Neural-network predictions for known or invented materials (not calculations).

Formula  Space group  Case  Method  Remark  Ionization energy [eV]
KNb<sub>5</sub>O<sub>13</sub>(100)  Fmmm, #69  -  ML-r²SCAN  -  6.4
defect chalcopyrite HgAl<sub>2</sub>Te<sub>4</sub>(100)  -  -  ML-r²SCAN+rVV10  -  5.6
SiAsTe(001)  P-1, #2  -  ML-r²SCAN+rVV10  -  5.1
PbZrS<sub>3</sub>(001)  Pnma, #62  -  ML-r²SCAN  -  5.9
Bi<sub>2</sub>Ni<sub>4</sub>O<sub>9</sub>(0001)  P-3c1, #165  -  ML-r²SCAN+rVV10  -  5.4
BaHf<sub>2</sub>O<sub>5</sub>(312)  Cmce, #64  -  ML-r²SCAN+rVV10  -  5.5
Cs<sub>2</sub>Li<sub>2</sub>Ni<sub>3</sub>Pb<sub>2</sub>O<sub>6</sub>(AsO<sub>4</sub>)<sub>2</sub>(111)  P-1, #2  -  ML-r²SCAN+U+rVV10  -  4.9
Ca<sub>2</sub>VI<sub>6</sub>(0001)  P-31m, #162  -  ML-r²SCAN  -  6.0
CsTmCoS<sub>3</sub>(010)  Cmcm, #63  -  ML-r²SCAN+rVV10  4f levels left out  2.3
Ca<sub>6</sub>ZrSe<sub>8</sub>(331)  Fm-3m, #225  -  ML-r²SCAN+rVV10  -  4.9
Cs<sub>4</sub>Zn<sub>7</sub>Sn<sub>6</sub>Sb<sub>10</sub>(11-20)  R3c, #161  -  ML-r²SCAN  -  3.8
Be<sub>2</sub>Mn<sub>2</sub>Ga<sub>3</sub>Rh<sub>5</sub>Se<sub>16</sub>(101)  P2/m, #10  -  ML-r²SCAN  -  5.4
MgSnN2  P31m  (0001) surface  ML-r²SCAN  -  4.4
Li<sub>2</sub>CuBr<sub>3</sub>(100)  Imm2, #44  -  ML-r²SCAN  -  5.5
V2W3O14  Cm  (010) surface  ML-r²SCAN  -  7.6
VOF<sub>2</sub>(211)  P-1, #2  -  ML-r²SCAN+rVV10  -  7.0
Hf7IrO16  P1  (-111) surface  ML-r²SCAN  -  5.9
BaAlGe<sub>5</sub>O<sub>2</sub>N<sub>7</sub>(001)  P1, #1  -  ML-r²SCAN  -  4.8
HfSn6Te8  R-3  (0001) surface  ML-r²SCAN+rVV10  -  4.9
PtO<sub>2</sub>(211)  Fm-3m, #225  -  ML-r²SCAN  -  6.5
SrTi<sub>2</sub>O<sub>5</sub>(010)  Cmcm, #63  -  ML-r²SCAN  -  6.0
NaBiSnSe<sub>3</sub>(132)  Imm2, #44  -  ML-r²SCAN+rVV10  -  4.6
Rb<sub>4</sub>Li<sub>3</sub>Tl<sub>2</sub>Ga<sub>3</sub>F<sub>18</sub>(11-20)  R-3m, #166  -  ML-r²SCAN  -  7.2
Ra<sub>2</sub>GeSe<sub>4</sub>(100)  Pnma, #62  -  ML-r²SCAN  -  4.6
GdFeO3  P63cm  (11-20) surface  ML-r²SCAN  -  5.0
CuAl<sub>5</sub>Te<sub>8</sub>(011)  C2, #5  -  ML-r²SCAN+rVV10  -  5.4
HfSn<sub>2</sub>S<sub>4</sub>(101)  Pnma, #62  -  ML-r²SCAN  -  5.0
K8Rb4Li3Ag9As8  R32  (11-20) surface  ML-r²SCAN+rVV10  -  2.5
C<sub>7</sub>H<sub>4</sub>N<sub>2</sub>O<sub>2</sub>Se(10-1)  P2<sub>1</sub>, #4  -  ML-r²SCAN+rVV10  -  5.6
Cs<sub>2</sub>MgCdBr<sub>6</sub>(210)  Fm-3m, #225  -  ML-r²SCAN+rVV10  -  6.6
La<sub>4</sub>O<sub>3</sub>(BO<sub>3</sub>)<sub>2</sub>(0001)  P-6c2, #188  -  ML-r²SCAN  -  5.1
Tl<sub>9</sub>Si<sub>3</sub>GeB<sub>2</sub>Te<sub>10</sub>(001)  P-1, #2  -  ML-r²SCAN  -  4.4